Values estimated by a neural network for known or invented materials (not first-principles results)

[ML-r2SCAN+rVV10 shifted to the HSE06 gap] Dy1 Ge1 Te3 in R-3, no. 148: photon energy at which the direct absorption coefficient reaches 10 μm⁻¹ = 2.07 eV
[ML-r2SCAN+rVV10 shifted to the HSE06 gap] ordered Cs0.25Rb1.75LiSb0.5As0.5 in P-1, no. 2: photon energy at which the direct absorption coefficient reaches 10 μm⁻¹ = 2.26 eV
[ML-r2SCAN shifted to the HSE06 gap] Er1 Na1 O2 in C2/c, no. 15: photon energy at which the direct absorption coefficient reaches 10 μm⁻¹ = 6.65 eV
[ML-r2SCAN+rVV10 shifted to the HSE06 gap] (NH4)2HgCl4·H2O in Pbam, no. 55: photon energy at which the direct absorption coefficient reaches 10 μm⁻¹ = 5.20 eV
[ML-r2SCAN+rVV10 shifted to the HSE06 gap] Br5 In3 K2 in C2/m, no. 12: photon energy at which the direct absorption coefficient reaches 10 μm⁻¹ = 3.18 eV
[ML-r2SCAN shifted to the HSE06 gap + SOC] Cl6 K2 Te1 in P2_1/c, no. 14: photon energy at which the direct absorption coefficient reaches 10 μm⁻¹ = 3.33 eV
[ML-r2SCAN shifted to the HSE06 gap] F6 Ru1 Tl2 in C2/m, no. 12: photon energy at which the direct absorption coefficient reaches 10 μm⁻¹ = 4.72 eV
[ML-r2SCAN+U shifted to the HSE06 gap] Ga1 Gd1 O2 in C2/m, no. 12: photon energy at which the direct absorption coefficient reaches 10 μm⁻¹ = 2.44 eV